Surrogate-model predictions

With ML-predicted r²SCAN+rVV10, we obtain for a rhombohedral PdCoO2(01-12)/D03 LaMg3(111) stack an ideal work of separation (W_sep) of 3.06 J m-2.

Calculations on an orthorhombic Ag3Sn(100)/tetragonal Hf3Si2(111) stack with ML-predicted r²SCAN+rVV10 yield an ideal work of separation (W_sep) of 2.67 J m-2.

Calculations on I4/mmm Mn2Au(110) on C2/m Pt3Si(11-1) with ML-predicted r²SCAN+rVV10 yield an ideal work of separation (W_sep) of 3.23 J m-2.

With ML-predicted r²SCAN+rVV10, we obtain for a cubic PbS(110)/cubic GaAs(110) stack an ideal work of separation (W_sep) of 0.9 J m-2.